Calculated results with some random noise added

Q: What does approximate HSE06 give for As migration by the vacancy mechanism in C in Fd-3m (diamond-cubic, on C's site, paired with a vacancy of C, charge -1) (remark: r2SCAN's barrier changed by -0.77 eV from the smaller supercell to the larger, so it may not be converged in the cell's size)?
A: The three-dimensional migration energy is 9.05 eV.

Q: What does approximate HSE06 give for Ni_i diffusion in ordered zinc-blende In0.5Ga0.5As in P-4m2 (neutral charge state)?
A: The three-dimensional migration energy is 0.83 eV.

Task: estimate the approximate r2SCAN result for C migration by the interstitial mechanism in Si3N4 in P63/m (β-phase, charge -2).
Answer: barrier to migration in the [0 0 1] direction 1.84 eV

Q: What does approximate HSE06 give for Zr migration by the vacancy mechanism in AlAs in F-43m (zinc-blende, on Al's site, paired with a vacancy of Al, charge -2)?
A: The three-dimensional migration energy is 2.44 eV.

Q: What does approximate HSE06 give for S migration by the vacancy mechanism in Al2O3 in R-3c (corundum, on O's site, paired with a vacancy of O, charge 0) (remark: At the highest saddle the closed shell isn't the lowest electronic state)?
A: The barrier to migration along the (0 0 1) plane is 4.88 eV.

Task: estimate the approximate r2SCAN result for Mg migration by the interstitial mechanism in GeO2 in P42/mnm (rutile, charge +2).
Answer: barrier to migration in the [0 0 1] direction 0.64 eV

Task: estimate the approximate r2SCAN result for Be_i diffusion in cuprite Cu2O in Pn-3m (2+ charge state) (remark: In r2SCAN a form with the displaced host atom further from the guest, or the host further rearranged, lies up to 0.1 eV below the lowest compact form; The lowest form's or the saddle's largest moves, in the smaller cell and then in HSE06, add up to over 0.8 Å, so HSE06's value is less sure).
Answer: three-dimensional migration energy 0.29 eV

Q: What does approximate HSE06 give for Mg migration by the interstitial mechanism in CdTe in F-43m (zinc-blende, charge +2)?
A: The three-dimensional migration energy is 0.16 eV.

Task: estimate the approximate r2SCAN result for interstitial vanadium diffusion in zinc-blende ZnS in F-43m (2+ charge state, unpaired electrons: 3) (remark: By the program's test, r2SCAN's top is a crossing of two electronic states, and not a smooth saddle).
Answer: three-dimensional migration energy 2.28 eV

Q: What does approximate HSE06 give for the boron–vacancy pair moving on the indium sublattice in bixbyite In2O3 in Ia-3 (3- charge state)?
A: The three-dimensional migration energy is 2.51 eV.

Task: estimate the approximate r2SCAN result for K_i diffusion in wurtzite GaN in P63mc (1+ charge state).
Answer: barrier to migration along the (0 0 1) plane 0.96 eV

Task: estimate the approximate r2SCAN result for Ca_i diffusion in diamond-cubic Si in Fd-3m (2+ charge state).
Answer: three-dimensional migration energy 2.03 eV

Q: What does approximate r2SCAN give for the scandium–vacancy pair moving on the hafnium sublattice in polar orthorhombic HfO2 in Pca21 (5- charge state) (remark: The guest and the vacancy have formal charges of one sign, so they may repel, and be kept together only by the definition; The r2SCAN search in 96 sites also met a path whose top is at only about 2.2 eV)?
A: The barrier to migration in the [0 0 1] direction is 2.64 eV.

Q: What does approximate HSE06 give for He migration by the interstitial mechanism in TiO2 in I41/amd (anatase, charge 0)?
A: The three-dimensional migration energy is 0.13 eV.

Task: estimate the approximate r2SCAN result for La migration by the interstitial mechanism in SnO2 in P42/mnm (rutile, charge +3) (remark: The lowest form's or the saddle's largest moves, in the smaller cell and then in HSE06, add up to over 0.8 Å, so HSE06's value is less sure).
Answer: three-dimensional migration energy 2.23 eV

Task: estimate the approximate HSE06 result for Br migration by the interstitial mechanism in LaAlO3 in R-3c (rhombohedral, charge -1).
Answer: three-dimensional migration energy 1.16 eV